Output of a DFT surrogate for possibly hypothetical materials:

Calculations on In5Si3Sn2As15 (space group C2/m) with ML-r²SCAN yield a hole mass (along c) of 0.47 m_e.

Calculations on Ba2Ca2P2Se (space group I4/mmm, no. 139) with ML-r²SCAN+rVV10 yield a hole mass (along c) of 0.40 m_e.

With ML-r²SCAN, we obtain for CrCu3Ge2O7 (space group I-4) a hole mass (along c) of 11.1 m_e.

With ML-r²SCAN+rVV10, we obtain for Tl4Dy3YS8 (thallium dysprosium yttrium sulfide) (space group R-3m, no. 166) a hole mass (along c) of 0.239 m_e.

Calculations on Rb3CdF5 (rubidium cadmium fluoride) (space group P63/m, no. 176) with ML-r²SCAN yield a hole mass (along c) of 8.8 m_e.

Calculations on Ca3MnHf2O9 (calcium manganese hafnium oxide) (space group P-3m1, no. 164) with ML-r²SCAN+U yield a hole mass (along c) of 2.32 m_e.

With ML-r²SCAN, we obtain for Bi15PdV16O64 (bismuth palladium vanadium oxide) (space group Imm2, no. 44) a hole mass (along c) of 6.4 m_e.

With ML-r²SCAN+U, we obtain for NiP2O4 (space group P42/m, no. 84) a hole mass (along c) of 1.86 m_e.

Calculations on Sr5Sb2OS (space group P4/mmm, no. 123) with ML-r²SCAN+rVV10 yield a hole mass (along c) of 2.95 m_e.

Calculations on Na4CdAs2 (sodium cadmium arsenide) (space group R-3m, no. 166) with ML-r²SCAN+rVV10 yield a hole mass (along c) of 2.00 m_e.

With ML-r²SCAN, we obtain for Sr3Al2WO9 (strontium aluminum tungsten oxide) (space group P-3m1, no. 164) a hole mass (along c) of 2.30 m_e.

Calculations on PbYInBr6 (lead yttrium indium bromide) (space group P-31c, no. 163) with ML-r²SCAN+rVV10 yield a hole mass (along c) of 1.20 m_e.